Estimates, from a fitted model

# ML-estimated bulk modulus [GPa]; ML-estimated melting point [K]; ML-estimated highest zone-centre phonon frequency [cm-1]; ML-estimated shear modulus G [GPa]
I4/mmm YbSi2Te2: 40.4 1365 437 22.3
Y5Se0.04S6.96: 79 1921 346 34.0
HfN0.0376C0.9024: 246 4019 552 195
Y2Zr2S7: 78 1764 387 39.6
KAs3: 14.2 730 316 8.6
sodium silicide (Na2Si3): 35.2 878 480 18.8
KEuCeH2O2: 51 1385 1012 30.4
Zn(ONa)2: 62 1231 575 30.7
W3Ni2N: 372 1952 562 153
La-Ho compound La0.93Ho0.07: 28.3 1177 132 15.0
SmLaO3: 136 2512 575 62
YbGdSe3: 67 1692 203 29.5
zirconium nitride (Zr3N8) (P6_3/m): 152 1807 1338 77
CeCoAsO: 98 1863 450 52
cadmium manganese oxide (CdMn3O6) (Cmmm): 153 1609 712 62
copper(II) gallate: 181 1599 725 70
rubidium tungsten oxide (RbW2O6): 137 1567 946 70
copper cobalt oxide (Cu1.69Co1.31O4): 164 1323 638 56
tantalum tin boride (Ta2SnB): 198 2154 612 95
I41md AuAlGe: 106 948 263 29.3
BaCSi3: 78 1535 706 57
Er-Bi-Rh compound ErBiRh2: 132 1736 193 44.4
tin tetrachloride: 8.1 290 402 4.60
terbium ruthenium sulfide (Tb2Ru3S5): 119 1655 350 52
Fd-3m Ce2Ge2O7: 183 1976 761 85
zinc nickel oxide (Zn2NiO3): 174 1882 526 69
LiScP: 73 1676 422 54
nickel silicide (NiSi3): 129 1127 430 66
cerium tungsten oxide (CeW6O12): 202 2118 763 82
manganese cobalt oxide (Mn2CoO4): 172 1809 666 58
lithium osmium oxide (Li2OsO4): 69 1085 807 38.4
Zr-Nb-Mn-Sn compound Zr0.9Nb0.1Mn2Sn: 106 1600 249 60